Approximate values: calculated results with some random noise added.

Method: approximate HSE06; property: energy barrier for migration within the (0 0 1) plane; structure: Cl migration by the interstitial mechanism in BN (P63/mmc, hexagonal, charge -1); value: about 0.17 eV.
We consider hafnium interstitial migration in boron nitride (BN) (F-43m, zinc-blende, charge state +4), for which the approximate HSE06 ΔE_m for 3D migration is about 4.04 eV.
In approximate HSE06, the ΔE_m for 3D migration associated with argon interstitial migration in ordered Si0.5Ge0.5 (F-43m, ordered zinc-blende, charge state 0) is about 1.37 eV.
The approximate HSE06 result for the ΔE_m for 3D migration of As migration by the interstitial mechanism in SiC (F-43m, 3C, charge +1, unpaired electrons: 2) (remark: If the spin changes on the way, to 0 unpaired electrons, the barrier in r2SCAN could be as low as 3.18 eV; If the spin changes on the way, to 0 unpaired electrons, the barrier in HSE06 could be as low as 3.10 eV) is about 3.02 eV.
We consider titanium interstitial migration in boron arsenide (BAs) (F-43m, zinc-blende, charge state 0, unpaired electrons: 2), for which the approximate HSE06 ΔE_m for 3D migration is about 3.5 eV.
